| Compound | Space group | Method | sub-gap reflectivity R |
|---|---|---|---|
| hexagonal YCo(CN)6 | P6_3/mmc, hexagonal | ML-r2SCAN meta-GGA | 0.0506 |
| Sn3SSe2 | P3m1 | ML-r2SCAN and r2SCAN+rVV10 | 0.411 |
| monoclinic strontium nickel niobium oxide (Sr2NiNb2O8) | C2/c, monoclinic | ML-r2SCAN+U and HSE06 | 0.113 |
| SrHf3Al2Zn2O12 | Aem2 | ML-HSE06 hybrid DFT | 0.099 |